Estimated by a model fitted to DFT

Task: estimate the ML-HSE06 result for Ba on Hf's site next to C on Hf's site in monoclinic HfO2 in P21/c.
Answer: binding energy (positive if they attract) (Ba_Hf(-2) + C_Hf(0) → Ba_Hf–C_Hf(-2)) 1.63 eV

Q: What does estimated HSE06 give for Ge on Hf's site next to Zn on Hf's site in HfZrO4 in Pc (an ordered alloy)?
A: The binding energy (positive if they attract) (Ge_Hf(0) + Zn_Hf(-1) → Ge_Hf–Zn_Hf(-1)) is 0.43 eV.

Q: What does surrogate HSE06 give for the Be_Al-C_i associate in theta-aluminium oxide?
A: The binding energy (positive if they attract) (between neutral defects) is 3.59 eV.

Q: What does estimated HSE06 give for the Ca_Ge-Li_Ge associate in rutile germanium oxide in P4_2/mnm, No. 136?
A: The binding energy (positive if they attract) (Ca_Ge(-2) + Li_Ge(-2) → Ca_Ge–Li_Ge(-4)) is -0.73 eV.

Task: estimate the estimated HSE06 result for the B_In-C_P associate in zinc blende indium monophosphide.
Answer: binding energy (positive if they attract) (between neutral defects) -0.23 eV

Task: estimate the ML-HSE06 result for the Be_Zn-C_Se associate in cubic zinc monoselenide.
Answer: binding energy (positive if they attract) (Be_Zn(0) + C_Se(0) → Be_Zn–C_Se(0)) 0.1 eV

Task: estimate the surrogate HSE06 result for the C_Si-Cr_i associate in 3C-carborundum.
Answer: binding energy (positive if they attract) (C_Si(0) + Cr_i(+3) → C_Si–Cr_i(+3)) 1.86 eV

Task: estimate the ML-estimated HSE06 result for the Si_Ti-Ta_Ti associate in rutile (titanium(IV) oxide).
Answer: binding energy (positive if they attract) (between neutral defects) 0.01 eV